| compound | symmetry | case | functional | result |
|---|---|---|---|---|
| orthorhombic SnHgRb₂ (010) | Cmcm, orthorhombic | - | an ML model of the study of adsorption in HSE06+D4 (starting from r2SCAN's structures) | E_ads(O) from HSE06+D4 0.52 eV |
| tetragonal OsSmGe (001) | I4/mmm, tetragonal | - | ML-RPBE | DFT-RPBE adsorption energy E_ads of O -0.68 eV |
| monoclinic V₂PtMgO₈ (31-1) | C2/m, monoclinic | - | ML-RPBE | DFT-RPBE adsorption energy E_ads of Cl 0.39 eV |
| monoclinic Pt₆RhNi₂ (010) | C2/m, monoclinic | - | ML-RPBE | DFT-RPBE adsorption energy E_ads of Cl -0.71 eV |
| tetragonal Zn₃V₂Ti₄ (103) | I4/mmm, tetragonal | - | ML-RPBE | CO adsorption energy (RPBE) -2.73 eV |
| LaPd5Sn3 | Cmcm | (010) surface | ML-r2SCAN | r²SCAN ΔE_ads(Cl) -1.86 eV |
| tetragonal AuPt₃Ca₄ (001) | P4/mmm, tetragonal | - | ML-RPBE | DFT-RPBE adsorption energy E_ads of H -0.30 eV |
| monoclinic Cu₃Pt₇ (021) | C2/m, monoclinic | - | ML-RPBE | DFT-RPBE adsorption energy E_ads of N 0.50 eV |
| La2W3 | Cmce | (010) surface | ML-RPBE | OH adsorption energy (RPBE) -1.90 eV |
| tetragonal TcBa₂O₄ (103) | I4/mmm, tetragonal | - | an ML model of the study of adsorption in HSE06 (starting from r2SCAN+rVV10's structures) | H adsorption energy (HSE06) -0.97 eV |
| cubic GeZn (110) | Pm-3m, cubic | - | an ML model of the study of adsorption in HSE06+D4 (starting from r2SCAN's structures) | E_ads(H) from HSE06+D4 0.01 eV |
| Cd2IrO5 | C2/c | (100) surface | ML-RPBE | DFT-RPBE adsorption energy E_ads of C 3.32 eV |
| WGe | P6/mmm | (0001) surface | ML-r2SCAN | CO adsorption energy (r2SCAN) -1.85 eV |
| triclinic Pb₃La₆O₂N₂Se₆F₂ (-212) | P-1, triclinic | - | ML-BEEF-vdW, on RPBE's structures | BEEF-vdW adsorption energy of OH -0.13 eV |
| orthorhombic LaK₃As₂ (101) | Ibam, orthorhombic | - | ML-RPBE | DFT-RPBE adsorption energy E_ads of O -0.70 eV |
| hexagonal tantalum diboride (10-11) | P6/mmm, hexagonal | - | ML-r2SCAN | r²SCAN ΔE_ads(F) -1.24 eV |